Compound & Space group & Functional & Birefringence magnitude \\
\hline
YAlI6 & R-3 & ML-DFT-HSE06 & 0.04 \\
Li3NbCoPO8 & C2 & ML-DFT-r2SCAN & 0.12 \\
Ag1 Ca1 O3 V1 & P2 & ML-DFT-r2SCAN & 0.22 \\
Rb3AsS4 & Pnma & ML-r²SCAN and r²SCAN+rVV10 & 0.02 \\
VSe3 & P21/m & ML-r²SCAN and r²SCAN+rVV10 & 1.09 \\
As1 O4 Pb1 W1 & P-1 & ML-DFT-r2SCAN & 0.22 \\
Sr4Ta2O9 & P63/m & ML-r²SCANh, of the electrons alone, at long wavelengths & 0.08 \\
Ba1 Ge1 S4 Sn1 & P63 & ML-DFT-HSE06 & 0.12 \\
As2 Cs2 K1 Lu1 O8 & P-3m1 & ML-DFT-HSE06 & 0.02 \\
Ga9 Ge4 P18 Sr3 Y3 & Pc & ML-DFT-r2SCAN & 0.13 \\
In1 O3 Si1 & P-31m & ML-r²SCANh, of the electrons alone, at long wavelengths & 0.15 \\
Ba4 Mg3 S6 Te12 Zn9 & P21/m & ML-r²SCAN0, of the electrons alone, at long wavelengths & 0.21 \\